Neural-network predictions (not calculations).

According to an ML model of a dielectric-dependent hybrid + SOC, the interface of Pb0.5Sr0.5SnO3 with Ag0.5K0.5NbO3 grown on SrZrO3(001) (remark: this method failed a lab check) has a conduction band discontinuity ΔEc (positive if higher in K0.5Ag0.5NbO3) of -0.58 eV.
According to an ML model of a dielectric-dependent hybrid + SOC, SrZr0.5Ti0.5O3/K0.5Ag0.5NbO3 on KTaO3(001) (remark: this method failed a lab check) has a conduction band discontinuity ΔEc (positive if higher in K0.5Ag0.5NbO3) of -1.37 eV.
According to an ML model of a dielectric-dependent hybrid + SOC, β-Al1.25Ga0.75O3/β-Al0.75In0.25GaO3 on β-In0.25Ga1.75O3(010) (remark: this method failed a lab check) has a conduction band discontinuity ΔEc (positive if higher in β-Al0.75In0.25GaO3) of -0.71 eV.
At the ML model of a dielectric-dependent hybrid + SOC level, the interface of SrSnO3 with K0.5Ag0.5Ta0.25Nb0.75O3 grown on LaScO3(001) (remark: this method failed a lab check) shows a conduction band discontinuity ΔEc (positive if higher in K0.5Ag0.5Ta0.25Nb0.75O3) of -0.60 eV.